Learned estimates of DFT results for real and hypothetical materials (not calculations):

Q: What does ML-r2SCAN give for TlAsO₂(SO₃)₂ (11-1) (space group P2₁/c) (from the bulk band edges)?
A: The ionization potential is 7.99 eV.

Q: What does ML-HSE06 give for Pb₂Cu₂ZnO₂S₂ (301) (space group I4/mmm) (from the bulk band edges)?
A: The ionization potential is 4.82 eV.

Task: estimate the ML-HSE06 result for the (010) surface of BaAl4O7 (space group Pmn21) (from the bulk band edges).
Answer: ionization potential 7.98 eV

Task: estimate the ML-HSE06 result for a (11-20)-oriented surface of Al₃O₃(PO₄) (space group R3m) (from the bulk band edges).
Answer: ionization potential 9.26 eV

Task: estimate the ML-r2SCAN+U result for the (10-1) surface of MgFeSn2O6 (space group P1) (from the bulk band edges).
Answer: ionization potential 5.24 eV

Q: What does ML-HSE06 give for CaSr₂AlO₄F (213) (space group I4/mcm) (from the bulk band edges)?
A: The ionization potential is 5.50 eV.

Q: What does ML-HSE06 give for AgInTeS (010) (space group Cc) (from the bulk band edges)?
A: The ionization potential is 5.82 eV.

Task: estimate the ML-r2SCAN+rVV10 result for Mg₃CdSe₄ (110) (space group P-43m) (from the bulk band edges).
Answer: ionization potential 6.49 eV

Q: What does ML-HSE06 give for LiIn₅Se₈ (101) (space group P-42m) (from the bulk band edges)?
A: The ionization potential is 6.44 eV.

Task: estimate the ML-r2SCAN+rVV10 result for Li₂InGaTe₄ (102) (space group I-42m) (from the bulk band edges).
Answer: ionization potential 5.64 eV

Q: What does ML-HSE06 give for Zn₄Fe₂O₇ (110) (space group C2/m) (from the bulk band edges)?
A: The ionization potential is 6.51 eV.

Q: What does ML-HSE06 give for ScSi₃N₅ (001) (space group P2₁2₁2₁) (from the bulk band edges)?
A: The ionization potential is 6.46 eV.